Estimates, from a fitted model

# ML-estimated band-gap energy [electronvolts]; ML-estimated modulus of compression [GPa]
PbS$_{0.13}$Te$_{0.87}$ is 0.30, 42.2
SiO1.9S0.1 is 7.6, 41.6
Lu$_{0.8}$Dy$_{0.2}$VO$_4$ (I4$_1$/amd) is 3.7, 140
NaLaO2 is 5.2, 78
Sr$_7$B$_3$O$_9$F$_5$ is 5.6, 81
ScErO$_3$ is 5.9, 177
SnZnAs$_3$P is 0.67, 53
Cu2O0.9N0.1 is 2.3, 110
CsHgSF is 3.3, 19.6
Ag$_2$MgSiS$_4$ is 3.3, 62
Zn(YbO2)2 is 4.3, 142
Cd2Si2AsP3 is 2.1, 81
Y4InSbS9 is 2.0, 63
Mg$_{1.9}$Cd$_{0.1}$GeSe$_4$ (Pnma) is 2.0, 46.9
Ti$_{0.94}$Ta$_{0.06}$O$_2$ is 3.3, 199
SnGa$_2$ZnTe$_6$ is 1.0, 29.8
Tl$_3$TaSe$_4$ is 1.8, 22.2
Sr$_5$P$_3$Cl$_3$O$_8$ is 5.6, 53
ScNaCs$_2$Br$_6$ is 4.3, 17.3
Cu3VAgSe4 is 1.1, 49.0
ZrSe$_2$Br$_{12}$ is 2.5, 9.8
Tm$_3$S$_8$ is 2.0, 61
Na$_{0.9}$Al$_{0.1}$AsP$_2$S$_6$ is 2.5, 17.5
ScMoN2.4O0.6 is 1.4, 174
Mn$_3$Te$_{0.4}$W$_{0.6}$O$_6$ is 2.7, 135
TbNdO$_3$ is 5.0, 150
NaTeO$_4$ is 3.3, 46.9
ZnGa$_2$S$_6$ is 2.8, 45.6
PbLa$_3$NaSe$_6$ is 1.8, 52
BaYb0.2Sm1.8CoO5 is 2.3, 123
LiCrS$_2$O$_8$ is 3.3, 43.1
K$_2$SrSnS$_{3.2}$Se$_{0.8}$ is 2.9, 24.2